Estimated by a model fitted to DFT

1. Si [Fd-3m], In_int^-1, diamond-cubic: surrogate HSE06 migration barrier 1.18 eV